Machine-learned estimates follow: all values approximate what the named method would give, and none is a calculation or measurement. Some random noise has been added.

Note that the ML-estimated HSE06 binding energy (drop in energy from two distant neutral defects to one neutral pair) for an interstitial Mo atom and the N-on-Se substitution in adjacent positions in the WSe2 (P63/mmc) lattice is 3.0 eV.
The table lists the ML-estimated HSE06 neutral complex binding energy for the H-on-Ge substitution in the first coordination shell of S at an interstitial site in SiGe, ordered as zinc blende (the real alloy is random) as 3.6 eV.
Based on ML-estimated HSE06, the defect binding energy (pair and separate parts all uncharged, positive means bound) for a single Nb atom replacing Ge paired with the Nb_i defect at nearest-neighbour distance in SiGe is estimated at about 1.7 eV.
ML-estimated HSE06 puts the binding energy for the Cr_i defect and P on the Ga sublattice on neighbouring sites in zinc-blende GaSb (remark: all defects neutral) at about 1.6 eV.
What does ML-estimated r2SCAN give for the energy of segregation (dopant at the optimal interface site minus dopant in the semiconductor) of an interface between Sc3Si5 and Ge(001) containing interstitial Na (remark: an idealized interface)? -1.31 eV.
The work of adhesion (energy per area to part the interface into relaxed surfaces, leaving the impurity where the energy is lower) for MgO(001) (rock salt structure) coated with Au(001), with B at 0.40 monolayer coverage at the boundary (remark: this method failed a lab check: a work of adhesion's change between two substrates), according to ML-estimated r2SCAN+rVV10, is 1.25 J/m2.
Estimated minimum segregation energy (interface minus semiconductor interior, at the most favourable site) for substitutional P at the Ni3Sn4/Si(001) interface (remark: an idealized interface) (ML-estimated r2SCAN): -1.1 eV.
For a single Si atom replacing O with vanadium occupying one In site as its nearest neighbour in In2O3, the pair binding strength (energy by which the neutral pair lies below its separate neutral constituents) expected from ML-estimated HSE06 is 1.7 eV.
Checked the ML-estimated HSE06 binding energy (cost of moving the two defects far apart, all species neutral) for the nearest-neighbour configuration of the H adatom and a single Hf atom replacing Mo in monolayer MoSe2 and got about 2.00 eV.
Result for a pair of adjacent defects in monolayer WS2 comprising F on the S sublattice and Sn on the W sublattice, ML-estimated HSE06 level, neutral binding energy (referenced to the two isolated neutral defects, positive if pairing is favoured): 2.4 eV.
With exchange and correlation described by ML-estimated r2SCAN+rVV10, the film-substrate work of separation (including relaxation, with the impurity remaining on the surface where it is more stable) for IrO2(100) (rutile structure) coated with W(110), with 11.8 atoms/nm² of Al at the boundary (remark: this method has passed no lab check, and failed one on pairs that react) is about 3.0 J/m².
The ML-estimated r2SCAN+rVV10 result for the relaxed film-substrate work of separation of an overlayer of TiN(001) on α-MoB-type MoB(112) with 1/4 ML of F at the buried interface (remark: this method has passed no lab check, and failed one on pairs that react) is about 1.0 J/m².
Method: ML-estimated HSE06; property: binding energy (energy released when two neutral defects form a neutral pair); structure: the Si-on-As substitution and one P atom in place of a host As atom in adjacent positions in the InGaAs2 lattice; value: about 0.0 eV.
The ML-estimated HSE06 prediction for the neutral binding energy (referenced to the two isolated neutral defects, positive if pairing is favoured) of the In-on-Ge substitution and the Sc_i defect in adjacent positions in the SiGe, ordered as zinc blende (the real alloy is random) lattice is about 1.9 eV.
This section concerns the interface between Cu(001) and Al2O3(11-20) (corundum structure) containing 2.8e14 atoms/cm² of Cr (remark: this method failed a lab check: a work of adhesion's change between two substrates), whose relaxed film-substrate work of separation in ML-estimated r2SCAN+rVV10 is about 1.13 J/m2.
When Sb on a host lattice site at the interface between amorphous Si0.9Ge0.1O2 and Si(001) (remark: an idealized interface; a learned potential made the glass) is treated with ML-estimated r2SCAN, the segregation energy (dopant energy at the best interface site minus that inside the semiconductor) is -0.28 eV.
